Compound	Space group	System	Method	Remark	Result
monoclinic Sr<sub>2</sub>V<sub>3</sub>O<sub>9</sub>(001) surface	P2<sub>1</sub>, #4	-	ML-r2SCAN	-	ionization potential 4.9 eV
amorphous As22Ga7Se71	-	-	ML-r2SCAN+rVV10	a learned potential made the glass	modulus of elasticity 16 GPa
orthorhombic Rb<sub>3</sub>AsTeOS<sub>2</sub>(101) surface	Pnma, #62	-	ML-r2SCAN	-	ionization potential 4.5 eV
cubic CaPd<sub>6</sub>Te<sub>8</sub>	Fm-3m, #225	-	ML-r2SCAN	-	estimated energy band gap 0.0 eV
orthorhombic Bi<sub>2</sub>Sb<sub>2</sub>TeAs<sub>5</sub>	Fmmm, #69	-	ML-r2SCAN+rVV10	-	unscreened plasma frequency 5.8 eV
cubic Rb<sub>6</sub>MgI<sub>8</sub>	Fm-3m, #225	-	ML-r2SCAN+rVV10	-	estimated energy band gap 4.0 eV
tetragonal MgPt(CN)<sub>4</sub>	P4<sub>2</sub>/mcm, #132	-	ML-r2SCAN	-	ε<sub>∞</sub> 2.5
InP<sub>0.25</sub>As<sub>0.75</sub>/Ga<sub>0.875</sub>In<sub>0.125</sub>Sb heterojunction (substrate: InP(001))	-	-	ML-HSE06 + spin-orbit coupling	this method failed a lab check	conduction band offset E<sub>c</sub>(In<sub>0.125</sub>Ga<sub>0.875</sub>Sb) − E<sub>c</sub>(InAs<sub>0.75</sub>P<sub>0.25</sub>) 0.8 eV
hexagonal NdSiC<sub>6</sub>(10-10) surface	P6/mmm, #191	-	ML-RPBE	-	RPBE ΔE<sub>ads</sub>(*O) -0.6 eV
monoclinic Y<sub>6</sub>As<sub>5</sub>S(100) surface	C2/m, #12	-	ML-r2SCAN	-	WF 3.3 eV
Ni2Pd3	R-3m	(11-26) surface	ML-RPBE	-	OH adsorption energy using the revised PBE functional of Hammer, Hansen and Nørskov 0.2 eV
NiFe2SiO6	P21/c	-	ML-r2SCAN+U	-	estimated energy band gap 2.3 eV